# Properties predicted by machine learning (not simulated directly)

With ML-DFT (r2SCAN), we obtain for BaCu13 (Fm-3c) a free-carrier plasma frequency of 4.8 eV.

With ML-DFT (r2SCAN), we obtain for trigonal Co₃Zr₂Sc (P3̄m1, #164) a free-carrier plasma frequency of 4.0 eV.

Calculations on tetragonal CuPtNi (P4/mmm, #123) with ML-DFT (r2SCAN) yield a free-carrier plasma frequency of 6.3 eV.

With ML-DFT (r2SCAN), we obtain for monoclinic Al₁₂Pd₇ (Cm, #8) a free-carrier plasma frequency of 4.6 eV.